Task: estimate the ML-r2SCAN result for Mg4Ir2Au (P1).
Answer: ΔEf -0.40 eV/atom

Q: What does ML-r2SCAN+rVV10 give for the SnTe2S homobilayer (remark: this method failed a lab check)?
A: The separation work is 0.368 J m⁻².

Q: What does ML-r2SCAN+rVV10 give for In (101) (I4/mmm) grown on Mg2Sn (111) (Fm-3m) (remark: this method failed a lab check)?
A: The interface separation energy is 0.86 J m⁻².

Q: What does ML-r2SCAN+rVV10 give for a-Ge–P–Te–Se (9 at.% Ge, 12 at.% P, 40 at.% Te and 39 at.% Se) (remark: a learned potential made the glass)?
A: The density is 4.74 g cm⁻³.

Task: estimate the ML-PBEsol result for a neutral Mo-site vacancy (V_Mo) in Ta7GeMo14Au (Cmcm) (Mo-rich growth conditions).
Answer: formation enthalpy 2.40 eV

Task: estimate the ML-r2SCAN+rVV10 result for Ti2VPt9 (P4/mmm).
Answer: bulk elastic modulus 265 GPa

Q: What does ML-r2SCAN give for MgV2O6 (C2/m)?
A: The rigidity modulus is 44.5 GPa.

Task: estimate the ML-r2SCAN result for amorphous SiO2/HfO2 with an oxide layer of 50% Dy and 50% Ta, at 3.6×10¹⁴ cations/cm² (remark: a learned potential made the glass; this method failed a lab check; the HfO2 is largely crystalline).
Answer: ΔVt -0.175 V

Q: What does ML-r2SCAN give for a single antimony impurity atom in Sn (I41/amd)?
A: The ΔH_sol (elemental solute reference) is 0.15 eV.

Q: What does ML-r2SCAN give for amorphous Sr58Si30Y12 oxide (remark: a learned potential made the glass)?
A: The estimated Eg including tail states is 3.87 eV.

Q: What does ML-r2SCAN+rVV10 with HSE06 band edges give for Ni (001) on YPO4 (100)?
A: The electron barrier height is 3.66 eV.

Q: What does ML-RPBE give for the (011) surface of CaFe2Ge3 (Cmcm)?
A: The H adsorption energy (RPBE) is -0.22 eV.

Task: estimate the ML-r2SCAN+rVV10 with HSE06 band edges result for Fm-3m KCl(110) on Fd-3m Ge(110), fit 3.
Answer: ΔEv (KCl relative to Ge) -4.40 eV

Q: What does ML-r2SCAN give for Sn solute in Cu at 700 K?
A: The intergranular segregation free energy is -0.61 eV.

Task: estimate the ML-r2SCAN result for CaBeS2 (I-42d).
Answer: bulk elastic modulus 63 GPa

Q: What does ML-r2SCAN give for Fe7In9 (I4/mmm)?
A: The αV/3 at 300 K is 17.4 ppm/K.

Q: What does ML-HSE06 + SOC give for the interface of HgxMg1−xS (x = 0.1875) with In0.8125Al0.1875As0.25P0.75 on a (001) GaAs substrate (remark: this method failed a lab check)?
A: The ΔEv (Hg0.1875Mg0.8125S relative to In0.8125Al0.1875As0.25P0.75) is -1.61 eV.

Task: estimate the ML-DD-RSH-CAM result for Ni replacing Zn (Ni_Zn) in ZnO (P63mc) (remark: further charges may be stable).
Answer: acceptor ionization energy (0/-) 4.43 eV

Task: estimate the ML-r2SCAN+rVV10 with HSE06 band edges result for Er2O2Se (0001) (P-3m1) deposited on NaF (100) (Fm-3m) (remark: 4f levels left out).
Answer: ΔEv (Er2O2Se relative to NaF) 5.28 eV

Task: estimate the ML-r2SCAN with HSE06's shift result for a-Ge–Se–S (19 at.% Ge, 57 at.% Se and 24 at.% S) (remark: a learned potential made the glass; this method failed a lab check).
Answer: estimated optical band gap Eg from the Tauc plot 1.89 eV

Task: estimate the ML-r2SCAN result for CaNiMg2Au4 (R-3m).
Answer: plasma frequency 4.94 eV

Q: What does ML-r2SCAN+rVV10 with HSE06 band edges give for the Os (0001)–ML PdSe2 interface (remark: this method failed a lab check)?
A: The electron barrier height is 1.10 eV.

Q: What does ML-r2SCAN with HSE06 band edges give for ScCo in contact with GaSb (100) (remark: this method failed a lab check)?
A: The electron barrier height is 0.20 eV.

Task: estimate the ML-r2SCAN result for Hf3Si2 in contact with 3C-SiC (110).
Answer: areal energy density of the interface 2.12 J m⁻²

Q: What does ML-RPBE give for the (0001) surface of Ta3Rh3WSe6S8 (P-3)?
A: The O adsorption energy (RPBE) is 2.20 eV.

Task: estimate the ML-RPBE result for K2Mg2Zn15(0001) (R-3m).
Answer: S adsorption energy (RPBE) -1.43 eV

Task: estimate the ML-HSE06 result for Na4CdP2 (Cc).
Answer: estimated energy band gap 1.18 eV

Task: estimate the ML-r2SCAN with HSE06's shift result for amorphous As42Hf37Se21 (remark: a learned potential made the glass; this method failed a lab check).
Answer: estimated optical band gap Eg from the Tauc plot 2.10 eV

Q: What does ML-r2SCAN+rVV10 give for bilayer P2Te2S (remark: this method failed a lab check)?
A: The separation work is 0.321 J m⁻².

Task: estimate the ML-r2SCAN+U result for the (110) surface of Ca2CrNbO6 (Fm-3m) (from the bulk band edges).
Answer: valence band maximum below the vacuum level 5.81 eV

Task: estimate the ML-DD-r2SCANH result for Na5Nd4Ge4O16F (I-4) (remark: 4f levels left out).
Answer: estimated energy band gap 7.32 eV

Task: estimate the ML-PBEsol result for CrO2 (P42/mnm).
Answer: intrinsic resistivity at 300 K 49 uOhm cm